Properties predicted by machine learning for real and hypothetical materials

Ca3RhBi3 (R-3m)
functional: ML-r2SCAN meta-GGA
ΔEf: -0.72 eV per atom

ordered CoSb0.75As0.25 (Pmm2), (001) surface
functional: ML-r2SCAN meta-GGA
E_vac − EF: 4.66 eV

Sr3Zr2UCr4NO6 (Fddd)
functional: ML-HSE06 hybrid DFT
predicted band gap: 0.00 eV

Ni3Hf/a-ZrO2
functional: ML-r2SCAN meta-GGA
remark: a learned potential made the glass; this method failed a lab check
EWF: 4.05 eV

GeSiSe4 (P21/c)
functional: ML-r2SCAN meta-GGA
mean linear CTE at 300 K: 17.5 ppm/K

In0.375Al0.625As0.375Sb0.625/In0.625Al0.375P on InP(001)
functional: ML-HSE06 with spin–orbit coupling
remark: this method failed a lab check
ΔEc (In0.625Al0.375P relative to In0.375Al0.625As0.375Sb0.625): -0.17 eV

InPtAl (P-62c)
functional: ML-PBEsol with spin–orbit coupling
bulk resistivity at room temperature: 20.3 μΩ·cm

Zr–Nb–O–N glass (29.8 at.% Zr, 5.7 at.% Nb, 45.8 at.% O and 18.7 at.% N)
functional: ML-r2SCAN+rVV10
remark: a learned potential made the glass
Young's modulus: 147 GPa

cesium uranium oxide Cs4UO5 (I4)
functional: ML-r2SCAN meta-GGA
predicted band gap: 2.30 eV

cubic NbC(100)/α-GaGeTe(0001) contact
functional: ML-r2SCAN+rVV10 with HSE06 band edges
remark: this method failed a lab check
φBn: 0.02 eV

molybdenum cobalt boride MoCoB2 (Pnma)
functional: ML-DFT (PBEsol)
ΔEf: -0.49 eV per atom

intermetallic Sc4Zn3Sn (R-3m), (0001) surface
functional: ML-RPBE
adsorption energy of CH3 calculated with the RPBE functional: 0.24 eV

Al–O–N glass (43.1 at.% Al, 41.6 at.% O and 15.4 at.% N)
functional: ML-HSE06 hybrid DFT
remark: a learned potential made the glass
predicted band gap Eg including band-tail states: 3.95 eV

Au(001)/calcium hexaboride-structured LaB6(111) interface
functional: ML-r2SCAN+rVV10
remark: this method failed a lab check
W_sep: 1.80 J/m²

intermetallic Sc6Rh2Sn (Immm)
functional: ML-r2SCAN meta-GGA
ΔEf: -0.68 eV per atom

barium copper scandium oxide BaCuScO3 (Cmcm), at 300 K
functional: ML-r2SCAN meta-GGA
κ_lat without phonon-isotope scattering: 5.0 W m⁻¹ K⁻¹

Al30.2In6Ga2.8Zn1.2O59.8 glass
functional: ML-r2SCAN+rVV10
remark: a learned potential made the glass
Young's modulus: 145 GPa

Fe3Ge on Si(001)
functional: ML-r2SCAN with HSE06 band edges
remark: this method failed a lab check
φBn: 0.48 eV

manganese tungsten oxide Mn5WO8 (C2)
functional: ML-r2SCAN+U and HSE06
high-frequency relative permittivity: 4.41

Ba3Sm2O5Te (P4/mmm), (001) surface
functional: ML-r2SCAN meta-GGA
surface formation energy: 0.55 J/m²

C24H16Au2N8Pt (P-1)
functional: ML-r2SCAN meta-GGA
remark: without LO-TO splitting
maximum zone-center phonon frequency (no LO-TO splitting): 3361 cm-1

rubidium cadmium tin telluride Rb2CdSnTe4 (I-42m)
functional: ML-r2SCAN meta-GGA
directionally averaged lattice thermal conductivity κl at 300 K for a monoisotopic composition (Peierls–Boltzmann equation, r2SCAN): 0.92 W m⁻¹ K⁻¹

potassium lanthanum silicide KLaSi (Pnma)
functional: ML-r2SCAN meta-GGA
average electron effective mass: 0.62 m0

cesium thallium bromide CsTl3Br4 (Cmmm)
functional: ML-r2SCAN+rVV10
hole effective mass: 0.53 m0